Rough figures, taken from calculations and perturbed at random.

Approximate r²SCAN puts the transition level ε(0/2-) measured from the VBM for a Se vacancy in zinc-blende ZnSe (F-43m, no. 216) (remark: at or just beyond a band edge in HSE06) at about 2.10 eV.
The approximate HSE data give the transition level ε(+/0) measured from the VBM for a defect pair of a Mg-on-Si substitution and a Cu interstitial defect in alpha-quartz SiO2 (remark: Mg_Si–Cu_i(+1) can rearrange into a lower defect; Mg_Si–Cu_i(0) can rearrange into a lower defect; Mg_Si–Cu_i can rearrange into a lower defect) as about 1.04 eV.
The value we adopt for the approximate HSE metastable transition level ε(-/2-) measured down from the CBM of a defect pair of a Ca-on-Zr substitution and a Sc-on-Zr substitution in monoclinic ZrO2 (P21/c, no. 14) (remark: the host may rearrange around Ca_Zr–Sc_Zr(-1)) is about 4.1 eV.
Approximate r²SCAN solute-vacancy binding energy (positive when binding is favorable) for the Si–vacancy pair moving on the Ti sublattice in hcp Ti: 0.0 eV.
Density functional theory with approximate r²SCAN puts the transition level ε(0/2-) measured from the VBM for a defect pair of an Al-on-Hf substitution and a Ga-on-Hf substitution in monoclinic hafnium zirconium oxide HfZrO4 (Pc, no. 7, modeled as an ordered alloy) (remark: the host may rearrange around Al_Hf–Ga_Hf(0)) at about 0.84 eV.
The entry for the N–vacancy pair moving on the O sublattice in corundum Al2O3 (1- charge state) (remark: At the highest saddle the closed shell isn't the lowest electronic state) records the approximate r²SCAN 3D migration barrier as about 5.31 eV.
Within approximate r²SCAN, the segregation energy from bulk Ge for Br in an interfacial interstitial site of the Ge-on-Si(110) heterostructure (1.59·10¹⁴ at./cm²) (remark: another sort of site lies lower) comes to 0.00 eV.
Density functional theory with approximate dielectric-dependent hybrid + SOC puts the conduction band offset of the second layer with respect to the first layer for the β-(AlxGa1−x)2O3 (x = 0.75)/β-Ga2O3 heterojunction (substrate: β-AlGaO3(010)) at -1.48 eV.
With exchange and correlation described by approximate HSE, the transition level ε(0/-) measured down from the CBM for a defect pair of Ga at a substitutional site and Zn at a substitutional site in diamond cubic Si (Fd-3m, no. 227) is about 0.91 eV.
The migration energy barrier along the [0 0 1] direction for Cl_i migration in α-quartz GeO2 (1- charge state), according to approximate r²SCAN, is 0.04 eV.
Result for the GaSb/InxAl1−xSb (x = 0.1875) heterojunction (substrate: In0.4375Al0.5625Sb(110)) (remark: a layer has next to no gap), approximate HSE06 + SOC level, valence band offset of the first layer with respect to the second layer: about 0.7 eV.
In the approximate HSE description of a defect pair of Ga on the Sb site and a Si-on-Sb substitution in zinc-blende GaSb, the binding energy of the complex for (Ga_Sb–Si_Sb) (q = -3) formed from Ga_Sb (q = -2) + Si_Sb (q = -1) (positive = bound) is 0.0 eV.
The approximate r²SCAN number for the energy at the substitutional site in the second Si atomic layer relative to the main interface site of Sn_Ge or Sn_Si at the Si0.75Ge0.25/Si(001) interface (1.69·10¹⁴ at./cm²) (remark: the alloy is an ordered stand-in) is about -0.05 eV.
The approximate HSE data give the transition level ε(2+/-) measured down from the CBM for Hf on Zr's site next to N on O's site in monoclinic ZrO2 (P21/c) as about 3.51 eV.
What does approximate r²SCAN give for the segregation energy from bulk Si of zinc occupying the silicon site at the interface of GaP grown on (001)-oriented silicon (0.84·10¹⁴ at./cm²)? -1.28 eV.
